All values below are estimates from a machine-learned model of what the named method would give, not calculations or measurements. Some random noise has been added.

If you need the binding energy (neutral pair relative to its separate neutral parts, positive if bound) for the nearest-neighbour pair of Mo at an interstitial site and the O interstitial in Si, surrogate HSE06 gives about 0.4 eV.
Note that the surrogate r2SCAN segregation energy per atom (most stable interface position minus a position inside the semiconductor) for one Sn atom in place of a host Si atom located at the SiGe(110)/Nb3Ge boundary (remark: an idealized interface) is -0.3 eV.
Property: solute segregation energy (energy with the dopant at its preferred interface site less that with it in the semiconductor); system: Ga occupying one Si site at the interface between Os and Si(001) (remark: an idealized interface); surrogate r2SCAN value: -0.30 eV.
Going by surrogate HSE06, the neutral-interstitial binding energy for the complex formed when an extra Pt atom between lattice sites joins a complex of one vacancy and one Be on adjoining lattice sites in silicon should be 4.98 eV.
The surrogate HSE06 data give the pairwise binding energy for a defect pair in SiGe with a single Pt atom replacing Si next to substitutional As on the Ge site (remark: all defects neutral) as 1.71 eV.
For the pairing energy (isolated neutral defects minus neutral pair, positive if bound) for a defect pair in SiGe, ordered as zinc blende (the real alloy is random) with the Fe_i defect next to an extra Co atom between lattice sites, the surrogate HSE06 value is about 0.80 eV.
